Estimates for ideal, clean interfaces

| crystal | functional | remark | result |
|---|---|---|---|
| HoTl (100) [Pm-3m] with a TiSi2 (010) [Cmcm] overlayer | ML-predicted r²SCAN+rVV10 | - | work per unit area to separate the interface into two free surfaces 3.1 J/m2 |
| Sb2S3 (100) [Pnma] with a DyNiSb (110) [F-43m] overlayer | ML-predicted r²SCAN+rVV10 | - | work per unit area to separate the interface into two free surfaces 1.2 J/m2 |
| Fm-3m Ag(100) on Pm-3m Ti3AlN(110) | ML-predicted r²SCAN+rVV10 | - | work per unit area to separate the interface into two free surfaces 3.1 J/m2 |
| Ti-terminated Ti5Si3 (0001) with a Cu (001) overlayer | ML-predicted r²SCAN+rVV10 | this method has passed no lab check, and failed one on pairs that react | reversible work per unit area to separate the interface into two free surfaces 3.6 J/m2 |
| TmOI (001) [P4/nmm] with a Zn (0001) [P6_3/mmc] overlayer | ML-predicted r²SCAN+rVV10 | this method failed a lab check: work of separation | work per unit area to separate the interface into two free surfaces 0.3 J/m2 |
| Sr3Ti2O7 (001) [I4/mmm] with a ScSe (100) [Fm-3m] overlayer | ML-predicted r²SCAN+rVV10 | this method failed a lab check: work of separation | work per unit area to separate the interface into two free surfaces 1.8 J/m2 |
| NbN (001) with a Be (0001) overlayer | ML-predicted r²SCAN+rVV10 | this method has passed no lab check, and failed one on pairs that react | reversible work per unit area to separate the interface into two free surfaces 2.1 J/m2 |
| Sc2S3 (001) [Fddd] with a CrB4 (101) [Pnnm] overlayer | ML-predicted r²SCAN+rVV10 | this method failed a lab check: work of separation | work per unit area to separate the interface into two free surfaces 1.3 J/m2 |
| Lu (10-10) [P6_3/mmc] with a ZrSi2 (010) [Cmcm] overlayer | ML-predicted r²SCAN+rVV10 | - | work per unit area to separate the interface into two free surfaces 3.6 J/m2 |
| LaOS (110) [Cmce] with a La2O2S (0001) [P-3m1] overlayer | ML-predicted r²SCAN+rVV10 | - | work per unit area to separate the interface into two free surfaces 0.8 J/m2 |
| Pt5Se4 (001) [P2_1/c] with a TaC (100) [Fm-3m] overlayer | ML-predicted r²SCAN+rVV10 | - | work per unit area to separate the interface into two free surfaces 1.4 J/m2 |
| Ti4O5 (001) [I4/m] with a V (100) [Im-3m] overlayer | ML-predicted r²SCAN+rVV10 | - | work per unit area to separate the interface into two free surfaces 2.8 J/m2 |